These calculated values have been blurred a little, so none is exact.

With the approximate r²SCAN functional, the migration barrier along [0 0 1] for C migration by the interstitial mechanism in HfSiO4 (I41/amd, zircon-type, charge +4) works out to 2.49 eV.
For interstitial sulfur diffusion in zinc-blende ZnTe (q = -2), we find the approximate r²SCAN E_mig for 3D diffusion to be about 0.8 eV.
Next is Te migration by the vacancy mechanism in Si (Fd-3m, diamond-cubic, on Si's site, paired with a vacancy of Si, charge 0, unpaired electrons: 2) (remark: If the spin changes on the way, to 0 unpaired electrons, the barrier in r2SCAN could be as low as 1.95 eV; If the spin changes on the way, to 0 unpaired electrons, the barrier in HSE06 could be as low as 1.97 eV), where approximate HSE06 puts the E_mig for 3D diffusion at 1.85 eV.
Estimated E_mig for 3D diffusion for interstitial palladium diffusion in zinc-blende gallium monoarsenide (q = 0) (approximate r²SCAN): 0.22 eV.
The approximate HSE06 E_mig for 3D diffusion for interstitial oxygen diffusion in zinc-blende boron nitride (q = 0) is about 2.24 eV.
Here the E_mig for 3D diffusion for migration of the Al_Zn–Vac_Zn pair in zinc-blende ZnS (q = -1) is given by approximate r²SCAN as 1.53 eV.
Using approximate HSE06, we find that the E_mig for 3D diffusion for interstitial magnesium diffusion in tetragonal tin(II) oxide (q = +2) (remark: r2SCAN's barrier changed by +0.50 eV from the smaller supercell to the larger, so it may not be converged in the cell's size) is about 0.94 eV.
Approximate HSE06 puts the migration barrier along [0 0 1] for Ru migration by the interstitial mechanism in HfO2 (Pca21, polar orthorhombic, charge +1, unpaired electrons: 1) at 2.4 eV.
